## SrCuFe2 (space group Cc)
ML-r2SCAN results
bare plasma frequency ωpl: 2.39 eV